| Crystal | Space group | System | Method | Remark | Result |
|---|---|---|---|---|---|
| LaSi on AlGaN2(0001) | - | - | ML-r2SCAN | - | interfacial energy γ 0.6 J m-2 |
| Ra<sub>2</sub>CaS<sub>3</sub> | P-3m1, no. 164 | - | ML-r²SCAN+rVV10 | - | hole mass 1.1 m0 |
| BaLaCuO3 | Cmcm | - | ML-r2SCAN | - | static ε<sub>r</sub> 17 |
| bixbyite-type Bi<sub>2</sub>O<sub>3</sub> | - | nitrogen-for-oxygen substitution | ML-DD-RSH-CAM | further charges may be stable | (1−/0) acceptor level above the valence band 1.5 eV |
| AgBiTe<sub>2</sub> | P-4m2, no. 115 | - | ML-r²SCAN+rVV10 | without LO-TO splitting | highest Γ-point phonon frequency 130 1/cm |
| ScInS<sub>3</sub> | Cmc2<sub>1</sub>, no. 36 | - | ML-r2SCAN | - | high-frequency dielectric constant ε<sub>∞</sub> 6.2 |
| NH<sub>4</sub>La(SeO<sub>4</sub>)<sub>2</sub> | P2<sub>1</sub>/m, no. 11 | - | ML-r2SCAN | - | formation energy from the elements -1.3 eV atom⁻¹ |
| ZnTiO<sub>3</sub> | R-3, no. 148 | fluorine at an interstitial site | an ML model of the study of a defect (r²SCAN, against HSE06's band edges) | further charges may be stable | defect formation energy (DFE) with E<sub>F</sub> at the center of the band gap, under defect-favoring growth conditions 2.5 eV |